Machine-learning estimates, not calculations

{"formula": "corundum Al₂O₃", "sg": "R3̄c, No. 167", "case": "diffusion of the Ba_Al-V_Al complex, net charge -4", "xc": "ML-predicted DFT-HSE06", "migration barrier [eV]": 2.74}
{"formula": "diamond cubic Si", "sg": "Fd3̄m, No. 227", "case": "Naᵢ-Naᵢ pair", "xc": "estimated DFT-HSE06", "complex binding energy for neutral defects (positive if bound) [eV]": -0.03}
{"formula": "alpha-GaN", "case": "Niᵢ-Be_Ga pair", "xc": "ML-DFT-HSE06", "complex binding energy for neutral defects (positive if bound) [eV]": 2.77}
{"formula": "monoclinic HfO₂", "sg": "P2₁/c, No. 14", "case": "Nᵢ-As_O pair", "xc": "ML-DFT-HSE06", "complex binding energy for As_O••• + Nᵢ• ⇌ (As_O–Nᵢ)•••• (positive if bound) [eV]": 1.9}
{"formula": "4H-SiC", "sg": "P6₃mc, No. 186", "case": "Coᵢ-Al_C pair", "xc": "surrogate DFT-HSE06", "remark": "shallow levels aren't counted", "(0/−) thermodynamic transition level above the valence band edge [eV]": 3.11}
{"formula": "ZnS", "sg": "F-43m", "case": "Te migration by the vacancy mechanism, zinc-blende, on S's site, paired with a vacancy of S, charge +2", "xc": "ML-DFT-r2SCAN", "migration barrier [eV]": 2.03}
{"formula": "CuAu-type In₀.₅Ga₀.₅As", "case": "Ti_Ga-Mn_In pair, chemically ordered alloy", "xc": "ML-predicted DFT-HSE06", "complex binding energy for Mn_In′ + Ti_Ga• ⇌ (Mn_In–Ti_Ga)× (positive if bound) [eV]": 0.32}
{"formula": "zircon-type HfSiO₄", "sg": "I4₁/amd, No. 141", "case": "Nbᵢ migration, singly positive", "xc": "ML-predicted DFT-r2SCAN", "migration barrier [eV]": 0.72}
{"formula": "Ge-I", "case": "Nᵢ-Al_Ge pair", "xc": "ML-estimated DFT-HSE06", "complex binding energy for E_F at the CBM (positive if bound) [eV]": 0.41}
{"formula": "monoclinic Ga₂O₃", "case": "Y_Ga-Mg_Ga pair", "xc": "ML-estimated DFT-HSE06", "remark": "shallow levels aren't counted", "(0/−) thermodynamic transition level above the valence band edge [eV]": 0.85}
{"formula": "sinoite (Si₂N₂O)", "case": "Ta_Si-Ga_N pair", "xc": "estimated DFT-HSE06", "remark": "shallow levels aren't counted", "(2+/+) thermodynamic transition level above the valence band edge [eV]": 1.19}
{"formula": "2H-AlN", "case": "Alᵢ-Mn_Al pair", "xc": "ML-predicted DFT-HSE06", "remark": "shallow levels aren't counted", "(0/−) thermodynamic transition level above the valence band edge [eV]": 5.12}
{"formula": "zinc-blende SiGe", "sg": "F-43m", "case": "S on Ge's site next to a vacancy of Si, an ordered alloy", "xc": "estimated DFT-HSE06", "complex binding energy for E_F at the VBM (positive if bound) [eV]": 1.57}
{"formula": "zinc-blende GaAs", "sg": "F4̄3m, No. 216", "case": "Beᵢ-C_As pair", "xc": "surrogate DFT-HSE06", "complex binding energy for E_F at midgap (positive if bound) [eV]": 1.09}
{"formula": "monoclinic ZrO₂", "sg": "P2₁/c, No. 14", "case": "V_O-C_Zr pair", "xc": "ML-predicted DFT-HSE06", "remark": "shallow levels aren't counted", "(3+/2+) thermodynamic transition level below the conduction band edge [eV]": 4.75}
{"formula": "wurtzite ZnO", "sg": "P63mc", "case": "Ga on Zn's site next to Zr on Zn's site", "xc": "estimated DFT-HSE06", "complex binding energy for neutral defects (positive if bound) [eV]": -0.87}
{"formula": "bromellite (BeO)", "case": "Y_Be-Li_Be pair", "xc": "estimated DFT-HSE06", "remark": "shallow levels aren't counted", "(+/0) thermodynamic transition level below the conduction band edge [eV]": 8.76}
{"formula": "InGaZnO₄", "sg": "P2/m, No. 10", "case": "V_O-P_Ga pair, chemically ordered alloy", "xc": "ML-predicted DFT-HSE06", "complex binding energy for neutral defects (positive if bound) [eV]": 0.34}
{"formula": "hexagonal La₂O₃", "case": "Y_La-I_O pair", "xc": "surrogate DFT-HSE06", "complex binding energy for I_O•••• + Y_La• ⇌ (I_O–Y_La)••••• (positive if bound) [eV]": 0.57}
{"formula": "zinc-blende GaSb", "sg": "F4̄3m, No. 216", "case": "Crᵢ-Mg_Ga pair", "xc": "ML-DFT-HSE06", "remark": "shallow levels aren't counted", "(0/−) thermodynamic transition level below the conduction band edge [eV]": 0.03}
{"formula": "quartz (SiO₂)", "sg": "P3₂21, No. 154", "case": "Nᵢ-Zr_Si pair", "xc": "ML-estimated DFT-HSE06", "remark": "shallow levels aren't counted", "(0/−) thermodynamic transition level below the conduction band edge [eV]": 4.01}
{"formula": "zinc-blende BAs", "sg": "F4̄3m, No. 216", "case": "diffusion of the Zr_B-V_B complex, singly positive", "xc": "surrogate DFT-HSE06", "migration barrier [eV]": 4.19}
{"formula": "zircon (ZrSiO₄)", "case": "P_O-Ag_Si pair", "xc": "ML-estimated DFT-HSE06", "complex binding energy for Ag_Si′ + P_O• ⇌ (Ag_Si–P_O)× (positive if bound) [eV]": 4.52}
{"formula": "tetragonal GeO₂", "case": "N_O-Ca_Ge pair", "xc": "ML-estimated DFT-HSE06", "remark": "shallow levels aren't counted", "(5+/4+) thermodynamic transition level above the valence band edge [eV]": 0.03}